# Surrogate-model predictions for known or invented materials

formula; method; interface energy [J/m²]
V5Si3 on 4H-SiC(000-1); ML-r2SCAN; 2.7
AlN(0001) contacted by Li; ML-r2SCAN; 1.3
GaN(0001) contacted by ZrNi; ML-r2SCAN; -0.2
InAs(110) contacted by TiB; ML-r2SCAN; 1.2
AlGaN₂(0001̄) contacted by ScP; ML-r2SCAN; 0.9
Ga₂AsSb(110) contacted by Ti₅Ge₃; ML-r2SCAN; 0.7
Eu on InAlAs2(001); ML-r2SCAN; -3.0
Ge(001) contacted by PdGa₅; ML-r2SCAN; 0.5
Ge(110) contacted by ScGe; ML-r2SCAN; 0.8
C49-TiSi2 on CdTe(001); ML-r2SCAN; 0.8
Ta3B4 on GaN(000-1); ML-r2SCAN; 1.3
Ge(111) contacted by Pd₅B₂; ML-r2SCAN; 0.1